Surrogate-model predictions

ML-estimated r²SCAN+rVV10 gives ScSi(010) [Cmcm] on GaBO₃(101̄1) [R3̄c] (remark: this method failed a lab check: work of separation) a work of separation per unit area of 1.7 J/m2. ML-estimated r²SCAN+rVV10 predicts that Fm-3m Co(111) on Cmcm AgCuS(110) (remark: this method failed a lab check: work of separation) has a work of separation per unit area of 2 J/m2. ML-estimated r²SCAN+rVV10 predicts that Ru(0001) in contact with TaN-terminated tungsten carbide-type TaN(101̄1) (remark: this method has passed no lab check, and failed one on pairs that react) has an interface separation energy of 4.1 J/m2. ML-estimated r²SCAN+rVV10 gives KrF₂(101) [I4/mmm] on Cu₃AsS₄(010) [Pmn2₁] a work of separation per unit area of 0.7 J/m2. ML-estimated r²SCAN+rVV10 predicts that R-3m LiPb(10-11) on Pm-3m K3OI(100) (remark: this method failed a lab check: work of separation) has a work of separation per unit area of 1 J/m2. ML-estimated r²SCAN+rVV10 predicts that Ga(001) [Cmce] on ScRh₃(110) [Pm3̄m] has a work of separation per unit area of 4.1 J/m2. ML-estimated r²SCAN+rVV10 predicts that La₂TiO₅(100) [Pnma] on AgCl(110) [Fm3̄m] has a work of separation per unit area of 1.4 J/m2. ML-estimated r²SCAN+rVV10 predicts that Fm-3m PaAs(100) on P63/mmc SrIn2P2(0001) (remark: this method failed a lab check: work of separation) has a work of separation per unit area of 1.5 J/m2. ML-estimated r²SCAN+rVV10 gives Ti₂GaC(0001) [P6₃/mmc] on Nb₄N₅(100) [I4/m] a work of separation per unit area of 4.2 J/m2. ML-estimated r²SCAN+rVV10 gives I-4 Ni3P(110) on C2/m Zn2V2O7(021) (remark: this method failed a lab check: work of separation) a work of separation per unit area of 0.8 J/m2. ML-estimated r²SCAN+rVV10 gives R-3 NiTiO3(0001) on P-3m1 SrMg2Bi2(0001) a work of separation per unit area of 2 J/m2. ML-estimated r²SCAN+rVV10 gives ScGe(001) [Cmcm] on Li₂PdO₂(001) [Immm] (remark: this method failed a lab check: work of separation) a work of separation per unit area of 1.4 J/m2. ML-estimated r²SCAN+rVV10 gives IrO₂(110) [P4₂/mnm] on PrHg(110) [Pm3̄m] a work of separation per unit area of 3.9 J/m2. ML-estimated r²SCAN+rVV10 predicts that CaWO₄(112) [I4₁/a] on NiF₂(100) [P4₂/mnm] has a work of separation per unit area of 0.8 J/m2. ML-estimated r²SCAN+rVV10 predicts that PrHg(111) [Pm3̄m] on Be₂C(111) [Fm3̄m] (remark: this method failed a lab check: work of separation) has a work of separation per unit area of 1.3 J/m2. ML-estimated r²SCAN+rVV10 predicts that ScRh₃(100) [Pm3̄m] on SrHCl(001) [P4/nmm] (remark: this method failed a lab check: work of separation) has a work of separation per unit area of 0.8 J/m2. ML-estimated r²SCAN+rVV10 predicts that Pnma Pd3B(001) on Pm-3m TbMg(110) has a work of separation per unit area of 3.4 J/m2. ML-estimated r²SCAN+rVV10 gives SrHfO₃(010) [Pnma] on AlInAs₂(112) [P4̄m2] [zincblende (110)] a work of separation per unit area of 1 J/m2. ML-estimated r²SCAN+rVV10 gives Cr(111) [Im3̄m] on Sr₃SnO(100) [Pm3̄m] a work of separation per unit area of 1.8 J/m2. ML-estimated r²SCAN+rVV10 predicts that Nb₃Te(100) [Pm3̄n] on PtGe₂(010) [Pnnm] has a work of separation per unit area of 3 J/m2. ML-estimated r²SCAN+rVV10 predicts that CoSi₂(110) [Fm3̄m] on NaMgF₃(001) [Pnma] (remark: this method failed a lab check: work of separation) has a work of separation per unit area of 0.6 J/m2. ML-estimated r²SCAN+rVV10 predicts that Ti₂Se(100) [Pnnm] on CaWO₄(101) [I4₁/a] (remark: this method failed a lab check: work of separation) has a work of separation per unit area of 1 J/m2. ML-estimated r²SCAN+rVV10 predicts that TmIn₃(110) [Pm3̄m] on Ti₃SiC₂(101̄2) [P6₃/mmc] has a work of separation per unit area of 2.4 J/m2. ML-estimated r²SCAN+rVV10 predicts that Nb₃S₄(101̄0) [P6₃/m] on AgAlS₂(101) [I4̄2d] (remark: this method failed a lab check: work of separation) has a work of separation per unit area of 1 J/m2.